Machine-learning estimates, not calculations

ML-estimated r2SCAN+rVV10 run on cubic SnTe(100)/cubic GaN(110) finished: work of separation = 1.08 J/m²
ML-estimated r2SCAN+rVV10 run on hexagonal PtSn(10-10)/TiO2(112) [I41/amd] (remark: this method failed a lab check: work of separation) finished: work of separation = 0.53 J/m²